Mg7CoV8Se16 (space group P-1) by ML-HSE06 -> largest site-resolved magnetic moment 2.7 Bohr magnetons
BeZrF6 (space group Pnma), temperature: 300 K by ML-r2SCAN+rVV10 -> heat-capacity-weighted relative anharmonic linewidth (% of phonon frequency) 3.6
Fe2Mg5Ge (space group Fmmm) by ML-r²SCAN -> Debye temperature T_D 390 K
Os2SnP (space group Pmmn) by ML-r²SCAN -> transverse acoustic velocity 2.5 km s⁻¹
BTe (space group I4/mmm) by ML-HSE06 -> estimated E_gap with SO coupling 1.3 eV
PtCu2Ga4 (space group R-3m) by ML-r²SCAN -> dip reflectivity R_dip 57 %
HgIn4As4Te (space group R3m) by ML-r2SCAN+rVV10 -> average speed of sound 2.2 km s⁻¹
O6H18HgCrN4Sb2Ca5 (space group P-1) by ML-r2SCAN+rVV10 shifted to the HSE06 gap -> long-wavelength refractive index 1.9